Learned estimates of DFT results for known or invented materials

| Crystal | Method | Rigid work of separation [J m⁻²] |
|---|---|---|
| WS2 monolayer in contact with WSi2 (110) | ML-r2SCAN+rVV10 | 0.69 |
| monolayer GeSe on Ir(110) | ML-r2SCAN+rVV10 | 4.31 |
| monolayer BiOBr on PdBi2 | ML-r2SCAN+rVV10 | 0.28 |
| monolayer GaSe on Ni(111) | ML-r2SCAN+rVV10 | 0.93 |
| WSi2N4 monolayer in contact with Td-WTe2 | ML-r2SCAN+rVV10 | 0.27 |
| WSe2 monolayer in contact with IrTe2 | ML-r2SCAN+rVV10 | 0.32 |
| WSSe monolayer (Se side down) in contact with ZrSiTe | ML-r2SCAN+rVV10 | 0.29 |
| α-In2Se3 monolayer (tetrahedral In down) in contact with VS2 | ML-r2SCAN+rVV10 | 0.25 |
| HfSe2 monolayer in contact with VTe2 | ML-r2SCAN+rVV10 | 0.27 |
| SnS2 monolayer in contact with NiTe2 | ML-r2SCAN+rVV10 | 0.28 |
| monolayer BiOCl on Au(110) | ML-r2SCAN+rVV10 | 0.44 |
| WSe2 monolayer in contact with Rh (100) | ML-r2SCAN+rVV10 | 1.35 |
| WSi2N4 monolayer in contact with ZrN (100) | ML-r2SCAN+rVV10 | 0.61 |
| GaSe monolayer in contact with TiN (110) | ML-r2SCAN+rVV10 | 1.57 |
| MoSSe monolayer (S side down) in contact with Cu3Au (111) | ML-r2SCAN+rVV10 | 0.85 |
| ZrS2 monolayer in contact with Bi (0001) | ML-r2SCAN+rVV10 | 0.35 |